Compound, Space group, Method, Remark, Result
EuHfAl2Sn2S8, R3, ML-HSE06, -, predicted band gap 1.7 eV
Li2MgMn3O8, P4332, ML-r2SCAN+U, -, energy of formation -2.2 eV/atom
CaSnO3/CaHfO3 on SrTiO3(001), -, an ML model of a dielectric-dependent hybrid + SOC, this method failed a lab check, hole barrier from the first layer into the second -0.5 eV
amorphous Si66Mg17Al13La4 oxide, -, an ML model of a learned potential, -, density 2.6 g/cm³